Estimated by a model fitted to DFT

bixbyite scandium oxide, calcium–vacancy pair moving on the scandium sublattice, -4 charge state; estimated r2SCAN; migration barrier: 2.61 eV
polar orthorhombic hafnium oxide, diffusion of interstitial chromium, +6 charge state; ML-r2SCAN; migration barrier: 2.23 eV
ZrO2 in P42/nmc, Co migration by the interstitial mechanism, tetragonal, charge +1; ML-predicted r2SCAN; migration barrier: 1.99 eV
rutile germanium dioxide, diffusion of interstitial platinum, +2 charge state; ML-estimated HSE06; migration barrier: 1.26 eV
rock-salt magnesium oxide, germanium–vacancy pair moving on the magnesium sublattice, neutral; estimated r2SCAN; migration barrier: 2.56 eV
C54 titanium disilicide, barium–vacancy pair moving on the titanium sublattice; estimated r2SCAN; migration barrier: 3.76 eV
3C-silicon carbide, oxygen–vacancy pair moving on the silicon sublattice, +1 charge state; ML-HSE06; migration barrier: 7.47 eV
Al2O3 in R-3c, Cu migration by the interstitial mechanism, corundum, charge 0; estimated r2SCAN; migration barrier: 1.45 eV